Surrogate-model predictions

[ML-estimated r²SCAN+rVV10] film of C2/c gadolinium niobate (010) on R-3m boron suboxide (01-12): ideal work of separation (W_sep) = 2.7 J/m²
[ML-estimated r²SCAN+rVV10] film of Pm-3m Sc₃InN(100) on P2₁2₁2₁ silver metasilicate (001) (remark: this method failed a lab check: work of separation): ideal work of separation (W_sep) = 3 J/m²
[ML-estimated r²SCAN+rVV10] Fm-3m PtSn2(111) on P-3m1 BaMg2As2(0001) (remark: this method failed a lab check: work of separation): ideal work of separation (W_sep) = 1.3 J/m²
[ML-estimated r²SCAN+rVV10] Pm-3m BaZrO3(100) on I41/amd ZrSiO4(100): ideal work of separation (W_sep) = 1 J/m²
[ML-estimated r²SCAN+rVV10] film of Pm-3m TbHg(110) on Pm-3m strontium manganite (110) (remark: this method failed a lab check: work of separation): ideal work of separation (W_sep) = 3 J/m²
[ML-estimated r²SCAN+rVV10] film of Pm-3n trivanadium silicide (110) on Pm-3m BaNbO₃(110): ideal work of separation (W_sep) = 2.7 J/m²
[ML-estimated r²SCAN+rVV10] P4/nmm LaSF(101) on P4/nmm BiOBr(001): ideal work of separation (W_sep) = 0.5 J/m²
[ML-estimated r²SCAN+rVV10] I4/mcm CuAl2(211) on R-3m Sb(0001): ideal work of separation (W_sep) = 0.9 J/m²
[ML-estimated r²SCAN+rVV10] film of Cmcm chromium monoboride (111) on P-3m1 discandium carbide (01-11): ideal work of separation (W_sep) = 3.5 J/m²
[ML-estimated r²SCAN+rVV10] beryllium(0001) on molybdenum monocarbide (10−10) (remark: this method has passed no lab check, and failed one on pairs that react): separation work = 4.5 J/m²
[ML-estimated r²SCAN+rVV10] film of Cmce cobalt digermanide (110) on R-3m LiPb(11-20): ideal work of separation (W_sep) = 1.6 J/m²
[ML-estimated r²SCAN+rVV10] film of R-3c titanium(III) oxide (11-20) on P-6m2 molybdenum phosphide (10-11): ideal work of separation (W_sep) = 2.2 J/m²